- scheelite CaWO4(001) on a rhombohedral YOF(0001) substrate: ML-r²SCAN+rVV10 with HSE06 band edges CBO (CaWO4 − YOF) -1.71 eV
- tetragonal GeO2(100) on a β-Mg2Si(110) substrate: ML-r²SCAN+rVV10 with HSE06 band edges CBO (GeO2 − Mg2Si) -0.24 eV
- orthorhombic LaAsTe(100) on a hexagonal K3As(10-11) substrate: ML-r²SCAN+rVV10 with HSE06 band edges CBO (LaAsTe − K3As) 0.25 eV
- Pm-3m KMgH3(100) on Fd-3m Ge(110), fit 2: ML-r²SCAN+rVV10 with HSE06 band edges CBO (KMgH3 − Ge) 1.16 eV
- rhombohedral Bi2Se3(0001) on a rock-salt NiO(100) substrate: ML-r²SCAN+rVV10 with HSE06 band edges CBO (Bi2Se3 − NiO) -4.17 eV
- tetragonal AgInSe2(101) on a benitoite-type BaTiSi3O9(0001) substrate: ML-r²SCAN+rVV10 with HSE06 band edges CBO (AgInSe2 − BaTiSi3O9) -1.65 eV
- hexagonal WSe2(0001) on a tetragonal Bi2O2Se(103) substrate: ML-r²SCAN+rVV10 with HSE06 band edges CBO (WSe2 − Bi2O2Se) 0.77 eV
- tetragonal BaSe3(100) on a trigonal SiO2(01-11) substrate: ML-r²SCAN+rVV10 with HSE06 band edges CBO (BaSe3 − SiO2) -2.46 eV
- tetragonal SnO2(100) on a hexagonal WSe2(0001) substrate: ML-r²SCAN+rVV10 with HSE06 band edges CBO (SnO2 − WSe2) -1.84 eV
- trigonal CaI2(0001) on a monoclinic Ba3P14(10-1) substrate: ML-r²SCAN+rVV10 with HSE06 band edges CBO (CaI2 − Ba3P14) 0.21 eV
- Fm-3m SrS(100) on Pnma Sb2S3(100): ML-r²SCAN+rVV10 with HSE06 band edges CBO (SrS − Sb2S3) 1.81 eV
- P42/n Ag4SiO4(111) on Fm-3m Cs2SnCl6(100): ML-r²SCAN+rVV10 with HSE06 band edges CBO (Ag4SiO4 − Cs2SnCl6) -0.36 eV
- cubic NaCl(100) on a cubic antiperovskite K3AuO(110) substrate: ML-r²SCAN+rVV10 with HSE06 band edges CBO (NaCl − K3AuO) 1.43 eV
- cubic KMgF3(100) on a cubic RuS2(100) substrate: ML-r²SCAN+rVV10 with HSE06 band edges CBO (KMgF3 − RuS2) 4.88 eV
- orthorhombic MgSiN2(010) on a TiO2(100) (P42/mnm) substrate: ML-r²SCAN+rVV10 with HSE06 band edges CBO (MgSiN2 − TiO2) 2.86 eV
- trigonal Hf2N2S(01-11) on a tetragonal HfO2(100) substrate: ML-r²SCAN+rVV10 with HSE06 band edges CBO (Hf2N2S − HfO2) -1.76 eV
- rhombohedral LiRhO2(0001) on a monoclinic HfSe3(001) substrate: ML-r²SCAN+rVV10 with HSE06 band edges CBO (LiRhO2 − HfSe3) 1.99 eV
- cubic SnTe(100) on an orthorhombic Ca2Ge(100) substrate, coincidence cell 2: ML-r²SCAN+rVV10 with HSE06 band edges CBO (SnTe − Ca2Ge) -0.46 eV
- cubic AlP(110) on an orthorhombic CsPbBr3(010) substrate: ML-r²SCAN+rVV10 with HSE06 band edges CBO (AlP − CsPbBr3) 0.26 eV
- P4mm PbTiO3(100) on P63/mmc InGaO3(0001): ML-r²SCAN+rVV10 with HSE06 band edges CBO (PbTiO3 − InGaO3) 1.31 eV
- cubic NaCl(100) on a mullite-type Bi2Al4O9(010) substrate, coincidence cell 3: ML-r²SCAN+rVV10 with HSE06 band edges CBO (NaCl − Bi2Al4O9) 2.06 eV
- cubic TiPtGe(110) on a cubic InSb(110) substrate: ML-r²SCAN+rVV10 with HSE06 band edges CBO (TiPtGe − InSb) 1.52 eV
- Pnma Ca2Si(100) on Pnma MoO3(100): ML-r²SCAN+rVV10 with HSE06 band edges CBO (Ca2Si − MoO3) 0.37 eV
- orthorhombic BaTiO3(100) on a monoclinic ScTaO4(110) substrate: ML-r²SCAN+rVV10 with HSE06 band edges CBO (BaTiO3 − ScTaO4) -1.80 eV